A fitted model's guesses for materials that may not exist:

| Compound | Functional | Density [g/cm³] |
|---|---|---|
| amorphous Si61Al24Y15 oxide | an ML model of a learned potential | 2.76 |
| melt-quenched amorphous Si–Al–Y–Sc–O–N (30.1 at.% Si, 1.7 at.% Al, 1.4 at.% Y, 1.4 at.% Sc, 62.1 at.% O and 3.3 at.% N) | an ML model of a learned potential | 2.41 |
| amorphous Ti48Ta32La20 oxide | an ML model of a learned potential | 5.82 |
| amorphous As29Sb27Si16Te28 | an ML model of a learned potential | 5.15 |
| melt-quenched amorphous GeSiSe (atomic ratio Ge:Si:Se = 16:10:74) | an ML model of a learned potential | 3.63 |
| melt-quenched amorphous Si–La–Ta–O (19.3 at.% Si, 7 at.% La, 7 at.% Ta and 66.7 at.% O) | an ML model of a learned potential | 4.25 |
| melt-quenched amorphous Si–Sr–Ti–O (20.2 at.% Si, 14.1 at.% Sr, 3.8 at.% Ti and 62 at.% O) | an ML model of a learned potential | 3.31 |
| amorphous As74Sm26 oxide | an ML model of a learned potential | 4.28 |
| melt-quenched amorphous Si–Ta–O (19.8 at.% Si, 11.6 at.% Ta and 68.6 at.% O) | an ML model of a learned potential | 3.95 |
| melt-quenched amorphous Si–Y–O–N (30 at.% Si, 8.9 at.% Y, 36.7 at.% O and 24.4 at.% N) | an ML model of a learned potential | 3.32 |
| amorphous As12Mg73Se15 | an ML model of a learned potential | 3.26 |
| amorphous Ge40S46Te14 | an ML model of a learned potential | 3.65 |
| amorphous S28Sb10Si7Se45Te10 | an ML model of a learned potential | 3.88 |
| melt-quenched amorphous GaGeAsSe (atomic ratio Ga:Ge:As:Se = 9:58:22:11) | an ML model of a learned potential | 4.87 |
| melt-quenched amorphous Al–Si–La–O–N (21.3 at.% Al, 9.5 at.% Si, 8.7 at.% La, 53.9 at.% O and 6.7 at.% N) | an ML model of a learned potential | 3.76 |
| amorphous As58Sr24Sc18 oxide | an ML model of a learned potential | 3.96 |